At the ML-r2SCAN+rVV10 level, IrSrCl6 (space group #15) shows a reflectivity at 450 nm of 15.0 %.
According to ML-DFT-r2SCAN, Bi2In4Ba3 (space group #12) has a reflectivity at 450 nm of 51.3 %.
According to ML-DFT-r2SCAN, AuTi2HfC (space group #123) has a reflectivity at 450 nm of 49.7 %.
According to ML-DFT-r2SCAN, W8Zn (space group I4/mmm) has a reflectivity at 450 nm of 52.9 %.
At the ML-DFT-r2SCAN level, IrPdMnLa2 (space group #229) shows a reflectivity at 450 nm of 47.9 %.
According to ML-DFT-r2SCAN, Cu2Sb7 (space group P-31m) has a reflectivity at 450 nm of 80.1 %.
At the ML-DFT-r2SCAN level, Ba6Sr2Pt (space group Fm-3m) shows a reflectivity at 450 nm of 46.7 %.
According to ML-DFT-r2SCAN, SrMnZn3 (space group Pm-3m) has a reflectivity at 450 nm of 48.6 %.
According to ML-DFT-r2SCAN, AuNi2Y2 (space group #15) has a reflectivity at 450 nm of 53.1 %.
According to ML-DFT-r2SCAN, RuAuAs (space group #189) has a reflectivity at 450 nm of 47.4 %.
According to ML-DFT-r2SCAN, N2AlPt3 (space group #65) has a reflectivity at 450 nm of 42.3 %.
According to ML-DFT-r2SCAN, Rh3ScSi2 (space group #71) has a reflectivity at 450 nm of 49.2 %.